Surrogate-model predictions

bixbyite Y2O3, Ge substituting for Y with Cd substituting for Y as its nearest neighbour by ML-predicted HSE06 (remark: shallow levels aren't counted) => thermodynamic charge transition level (+2/+1) from the valence band 0.66 eV